Estimates, from a fitted model

# ML-estimated thermal conductivity [W/m·K]; ML-estimated highest optical phonon frequency [cm⁻¹]; ML-estimated average atomic volume [Å³ per atom]
TeCd0.82Hg0.18 1.2 160 33.6
SrLiP 3.5 390 22.0
Ba0.9Sr0.1O 1.3 270 20.8
K3Sc3Gd4O12 2.0 660 14.88
Ba0.9Fe0.1S 1.2 260 30.6
Ga0.4Al1.6O3 11 820 9.14
MgSr2GeSe5 0.75 330 26.4
FeSe0.96S0.04 4.0 300 19.10
NaLu(MoO4)2 2.8 910 12.98
TmSbPd 3.0 170 22.5
CsSn0.19Ge0.81Br3 0.40 210 36.4
Cs2GeBr4 0.36 190 39.3
ZnBi2Te4 0.9 150 32.0
Sc2Mo3O12 (scandium molybdate) 3.6 990 17.22
Ca4La3ErO10 1.4 630 15.32
LiFeS2 7.7 410 19.40
CoBO3 23 1300 8.10
RuSi2 17 490 13.81
Lu2Pb2O7 1.5 690 13.20
SiTa 25 470 15.13
EuSiAg2Se4 0.58 390 24.7
YbGa3Ag6O9 1.7 720 13.62
Ce3Ag4W5O20Br3 1.2 910 15.44
Ag0.9Ge0.1 63 160 17.02